Note: every value here is a machine-learned estimate of the named method's result; none was calculated or measured. Some random noise has been added.

[ML-predicted r²SCAN] The minimum segregation energy (interface minus semiconductor interior, at the most favourable site) for As on a host lattice site sitting between the NbSi₂ (CrSi2 type) film and the SiGe(001) surface (remark: an idealized interface) is about -1.2 eV.
The ML-predicted r²SCAN segregation energy (energy change on moving the dopant from inside the semiconductor to its most stable interface site) for C₄₉-TiSi₂ on Ge(001) with Co at an interstitial site at the interface (remark: an idealized interface) is -2.3 eV.
Note that the ML-predicted r²SCAN dopant segregation energy for Mn at an interstitial site sitting between the YGe film and the SiGe(001) surface (remark: an idealized interface) is -1.54 eV.
ML-predicted r²SCAN | a single H interstitial where NiSi₂ (fluorite type) meets Si(110) (remark: an idealized interface) | segregation energy (final minus initial energy as the dopant leaves the semiconductor interior for the best interface site) | -0.5 eV
The entry for Ga occupying one Ge site located at the Ge(001)/Pd boundary (remark: an idealized interface) records the ML-predicted r²SCAN bulk-to-interface transfer energy (dopant energy at the best interface site minus that in the semiconductor) as -0.59 eV.
Based on ML-predicted r²SCAN, the interfacial dopant segregation energy for one Pt atom in an interstitial position at the BaGe/Si(111) interface (remark: an idealized interface) is estimated at -1.4 eV.
System: a single Ag interstitial where TiNi₂Ga meets Ge(110) (remark: an idealized interface); functional: ML-predicted r²SCAN; dopant segregation energy (best interface site relative to the semiconductor interior, negative if the interface is preferred): -1.1 eV.
